Estimates for ideal, clean interfaces

compound & theory & remark & work of separation [J/m²] \\
\hline
P6$_{3}$/mmc Hf(10-11) on a Fm-3m PtIn$_{2}$(110) substrate & ML-predicted r²SCAN+rVV10 & - & 2.99 \\
Pnma Sb$_{2}$S$_{3}$(100) on a Pnma SrTa$_{2}$O$_{6}$(100) substrate & ML-predicted r²SCAN+rVV10 & - & 0.57 \\
P6$_{3}$/mmc Nb$_{2}$GaC(0001) on a Fm-3m LaH$_{2}$(111) substrate & ML-predicted r²SCAN+rVV10 & - & 2.54 \\
Fm-3m NbN(100) on an I4/mmm TaNi$_{2}$(110) substrate & ML-predicted r²SCAN+rVV10 & - & 2.83 \\
Fdd2 Au$_{2}$O$_{3}$(100) on a P6$_{3}$/mmc MoS$_{2}$(0001) substrate & ML-predicted r²SCAN+rVV10 & - & 0.46 \\
Pm-3m Pd3Sn(111) on P4/nmm PbClF(001) & ML-predicted r²SCAN+rVV10 & this method failed a lab check: work of separation & 0.46 \\
Fm-3m NbC(100) on a Fm-3m KBr(100) substrate & ML-predicted r²SCAN+rVV10 & this method failed a lab check: work of separation & 0.43 \\
Pm-3m ZrIr$_{3}$(111) on an I4/mcm Zr$_{2}$Si(001) substrate & ML-predicted r²SCAN+rVV10 & - & 4.72 \\
Pb(111) bonded to O-terminated delafossite-structured PdCoO$_{2}$(0001) & ML-predicted r²SCAN+rVV10 & this method has passed no lab check, and failed one on pairs that react & 2.47 \\
Pm-3m HfRu(110) on an I4/mmm Pt$_{2}$Si(101) substrate & ML-predicted r²SCAN+rVV10 & - & 3.62 \\
P2$_{1}$/c LaTaO$_{4}$(100) on a P31c Si$_{3}$N$_{4}$(10-10) substrate & ML-predicted r²SCAN+rVV10 & - & 2.27 \\
Pm-3m VIr$_{3}$(111) on a R-3m NiCl$_{2}$(0001) substrate & ML-predicted r²SCAN+rVV10 & this method failed a lab check: work of separation & 0.36 \\
Al(111) bonded to γ-LiAlO2-structured LiAlO$_{2}$(100) & ML-predicted r²SCAN+rVV10 & this method failed a lab check: a work of adhesion's change between two substrates & 0.41 \\
CoAl(110) bonded to δ-MoN-structured MoN(10−10) & ML-predicted r²SCAN+rVV10 & this method has passed no lab check, and failed one on pairs that react & 3.01 \\
F-43m ScAuSn(100) on P4/nmm BaHCl(001) & ML-predicted r²SCAN+rVV10 & - & 0.69 \\
Im-3m V(111) on a Fm-3m TiN(100) substrate & ML-predicted r²SCAN+rVV10 & - & 3.79 \\
P21/c Co2Al9(001) on P3121 Te(10-10) & ML-predicted r²SCAN+rVV10 & this method failed a lab check: work of separation & 1.3 \\
P-6m2 NbN(10-10) on a R-3 CaSnO$_{3}$(01-12) substrate & ML-predicted r²SCAN+rVV10 & this method failed a lab check: work of separation & 1.48 \\
P4/mmm CoPt(100) on a Pm-3m HoRh(110) substrate & ML-predicted r²SCAN+rVV10 & - & 4.03 \\
P6/mmm MgB$_{2}$(10-11) on a Cmcm SnSe(010) substrate & ML-predicted r²SCAN+rVV10 & this method failed a lab check: work of separation & 0.95 \\
P-6m2 WC(10-10) on a Pnma Sr$_{3}$SiO(010) substrate & ML-predicted r²SCAN+rVV10 & this method failed a lab check: work of separation & 1.66 \\
Im-3m Nb(111) on a P4mm BaTiO$_{3}$(110) substrate & ML-predicted r²SCAN+rVV10 & this method failed a lab check: work of separation & 2.1 \\
Im-3m Na(110) on a P6$_{3}$/mmc V$_{2}$AlC(10-10) substrate & ML-predicted r²SCAN+rVV10 & - & 0.94 \\
Pm-3n V$_{3}$Sb(110) on an I-42d SiO$_{2}$(110) substrate & ML-predicted r²SCAN+rVV10 & this method failed a lab check: work of separation & 2.78 \\
I4/mmm Pt2Si(112) on P4/nmm WO3(001) & ML-predicted r²SCAN+rVV10 & this method failed a lab check: work of separation & 0.71 \\
Fm-3m CoSi$_{2}$(110) on a P4$_{2}$/mnm CrO$_{2}$(100) substrate & ML-predicted r²SCAN+rVV10 & - & 2.66 \\
Pnma PdSi(111) on a P6$_{3}$/mmc Ti$_{2}$GaN(0001) substrate & ML-predicted r²SCAN+rVV10 & - & 4.63 \\
P4bm Ba$_{2}$TiSi$_{2}$O$_{8}$(110) on a R-3 CaSnF$_{6}$(01-12) substrate & ML-predicted r²SCAN+rVV10 & - & 0.89 \\
Fd-3m SrPd2(111) on P63/mmc Ta4AlC3(0001) & ML-predicted r²SCAN+rVV10 & - & 2.6 \\
I4/mcm Mo2B(001) on P63/mmc Zr(0001) & ML-predicted r²SCAN+rVV10 & - & 4.7 \\
Sb(0001) on HfO2(100) (polar orthorhombic hafnia structure) & ML-predicted r²SCAN+rVV10 & this method failed a lab check: a work of adhesion's change between two substrates & 0.36 \\
P6/mmm TiB$_{2}$(10-12) on an I4$_{1}$md NbAs(001) substrate & ML-predicted r²SCAN+rVV10 & - & 4.11 \\